monoclinic Sr4Ir2Pt3 [C2/m, No. 12] by ML-r2SCAN -> shear modulus 29.6 GPa
cubic Th3Au3Ge4 [I-43d, No. 220] by ML-r2SCAN -> shear modulus 47.5 GPa
orthorhombic In3Sb2Te [Immm, No. 71] by ML-r2SCAN+rVV10 -> shear modulus 28.9 GPa
Ag2SeO4 [Fddd] by ML-r2SCAN+rVV10 -> shear modulus 10.0 GPa
monoclinic HfZn6Mo3N5 [Pm, No. 6] by ML-r2SCAN -> shear modulus 83 GPa
tetragonal AgGaSiS4 [I-4, No. 82] by ML-r2SCAN+rVV10 -> shear modulus 21.0 GPa
rhombohedral Ga2Hf5N3 [R-3m, No. 166] by ML-r2SCAN -> shear modulus 122 GPa
hexagonal BaZrTe3 [P63/mmc, No. 194] by ML-r2SCAN+rVV10 -> shear modulus 13.9 GPa